{"compound": "Hg0.125Zn0.875Se0.3125Te0.6875/In0.25Al0.75As0.8125Sb0.1875 heterojunction, strained to InP (110)", "method": "ML-HSE06 + SOC", "remark": "this method failed a lab check", "conduction band step from the first layer to the second layer [eV]": 0.11}
{"compound": "HgxCd1−xS (x = 0.3125)/In0.625Al0.375As0.9375P0.0625 heterojunction, strained to InP (110)", "method": "ML-HSE06 + SOC", "remark": "this method failed a lab check", "conduction band step from the first layer to the second layer [eV]": 0.66}
{"compound": "InxGa1−xP (x = 0.6875)/CdS heterojunction, strained to In0.375Al0.625As (001)", "method": "ML-HSE06 + SOC", "remark": "this method failed a lab check", "conduction band step from the first layer to the second layer [eV]": -0.36}
{"compound": "InAs1−xPx (x = 0.25)/AlxGa1−xSb (x = 0.875) heterojunction, strained to InAs0.5P0.5 (001)", "method": "ML-HSE06 + SOC", "remark": "this method failed a lab check", "conduction band step from the first layer to the second layer [eV]": 1.09}
{"compound": "ZnxCd1−xSe (x = 0.375)/In0.25Al0.5625Ga0.1875As heterojunction, strained to GaSb (110)", "method": "ML-HSE06 + SOC", "remark": "this method failed a lab check", "conduction band step from the first layer to the second layer [eV]": 0.19}
{"compound": "Si1−xGex (x = 0.3125)/Hg0.375Zn0.625S0.6875Se0.3125 heterojunction, strained to Ge (110)", "method": "ML-HSE06 + SOC", "remark": "this method failed a lab check", "conduction band step from the first layer to the second layer [eV]": -0.38}
{"compound": "In0.1875Ga0.8125As0.25P0.75/MgS heterojunction, strained to Al0.875Ga0.125P (110)", "method": "ML-HSE06 + SOC", "remark": "this method failed a lab check", "conduction band step from the first layer to the second layer [eV]": 0.19}
{"compound": "AlxGa1−xAs (x = 0.3125)/Si1−xGex (x = 0.59375) heterojunction, strained to GaAs0.1875Sb0.8125 (001)", "method": "ML-HSE06 + SOC", "remark": "this method failed a lab check", "conduction band step from the first layer to the second layer [eV]": -0.33}
{"compound": "HgxMg1−xTe (x = 0.625)/HgxMg1−xTe (x = 0.0625) heterojunction, strained to Zn0.5Cd0.5Te (001)", "method": "ML-HSE06 + SOC", "remark": "this method failed a lab check", "conduction band step from the first layer to the second layer [eV]": 1.25}
{"compound": "Si0.15625Ge0.78125Sn0.0625/Si heterojunction, strained to Si0.75Ge0.25 (001)", "method": "ML-HSE06 + SOC", "remark": "this method failed a lab check", "conduction band step from the first layer to the second layer [eV]": -0.43}
{"compound": "In0.6875Ga0.3125As0.25P0.75/Al0.4375Ga0.5625As0.375P0.625 heterojunction, strained to GaAs (001)", "method": "ML-HSE06 + SOC", "remark": "this method failed a lab check", "conduction band step from the first layer to the second layer [eV]": 0.25}
{"compound": "HgxZn1−xSe (x = 0.1875)/Si1−xGex (x = 0.40625) heterojunction, strained to Ge (110)", "method": "ML-HSE06 + SOC", "remark": "this method failed a lab check", "conduction band step from the first layer to the second layer [eV]": 0.10}